Estimates, from a fitted model

For each compound: ML-estimated elastic constant C11 [gigapascals]; ML-estimated bulk modulus B [gigapascals]; ML-estimated coefficient of linear thermal expansion [10⁻⁶ K⁻¹]; ML-estimated average volume per atom [Å³]
Al₀.₉₉₇₅B₀.₀₀₂₅: 108 77 22 16.60
Au₄Rh: 221 180 13 16.22
Ir₀.₂Re₀.₈: 632 370 5.6 14.50
SnSe₀.₈S₁.₂: 118 32 12 24.0
Na0.75Li0.25F (Fm-3m): 98 50 33 11.44
MoN2 (P6222): 475 310 5.0 9.93
Hf3Cu4As4: 207 110 12 16.35
NiAl₉Ho₂Ge₂: 156 90 14 18.06